ZrNi4Ag (F-43m) was studied in ML-r2SCAN meta-GGA, where its reflectance (450 nm) equals 50.6 %.
C12H11NAs2Se2 (P-1) was studied in ML-r2SCAN+rVV10 shifted to the HSE06 gap, where its onset of direct absorption at 10 per μm equals 3.43 eV.